Calculated results with some random noise added

At the approximate HSE06 hybrid DFT level, N on O's site next to interstitial H in alpha-quartz SiO2 in P3221 (remark: N_O–H_i(-2) is lower with its parts further apart) shows an ε(0/2−) − Ev of 8.05 eV.

According to approximate HSE06 hybrid DFT, a nearest-neighbor C_O–F_O pair in alpha-Al2O3 (remark: C_O–F_O(+5) may not be converged; C_O–F_O(+4) may not be converged; the host may rearrange around C_O–F_O(+5)) has an ε(5+/4+) − Ev of 0.32 eV.

At the approximate HSE06 hybrid DFT level, a nearest-neighbor Si_Hf–N_i pair in monoclinic HfO2 in P21/c shows an ε(2+/1+) − Ev of 2.27 eV.

At the approximate HSE06 hybrid DFT level, a nearest-neighbor Si_Zr–V_O pair in monoclinic ZrO2 shows an ε(0/1−) − Ev of 4.62 eV.

At the approximate HSE06 hybrid DFT level, a nearest-neighbor La_Ca–H_i pair in CaF2 in Fm-3m (remark: the host may rearrange around La_Ca–H_i(-1)) shows an ε(0/1−) − Ev of 9 eV.

According to approximate HSE06 hybrid DFT, a nearest-neighbor V_O–V_Si pair in sinoite (Si2N2O) has an ε(1−/2−) − Ev of 2.9 eV.

According to approximate HSE06 hybrid DFT, a nearest-neighbor Mg_Hf–W_Hf pair in HfZrO4 in Pc (an ordered alloy) has an ε(0/1−) − Ev of 3.36 eV.

At the approximate HSE06 hybrid DFT level, interstitial N next to interstitial O in 4H-SiC in P63mc (remark: N_i–O_i can rearrange into a lower defect; the host may rearrange around N_i–O_i(+1)) shows an ε(1+/1−) − Ev of 1.97 eV.

According to approximate HSE06 hybrid DFT, Y on Al's site next to interstitial N in wurtzite AlN in P63mc has an ε(3+/2+) − Ev of -0.04 eV.

At the approximate HSE06 hybrid DFT level, In on Si's site next to N on Si's site in diamond cubic Si in Fd-3m (remark: at or just beyond a band edge in HSE06) shows an ε(0/1−) − Ev of 1.47 eV.

According to approximate HSE06 hybrid DFT, W on In's site next to Zr on In's site in bixbyite In2O3 in Ia-3 has an ε(4+/3+) − Ev of 2.61 eV.

At the approximate HSE06 hybrid DFT level, a nearest-neighbor Cl_O–Zn_Ga pair in monoclinic Ga2O3 shows an ε(1+/0) − Ev of 0.77 eV.

According to approximate HSE06 hybrid DFT, a nearest-neighbor F_N–Zn_Ga pair in GaN has an ε(1+/1−) − Ev of 3.14 eV.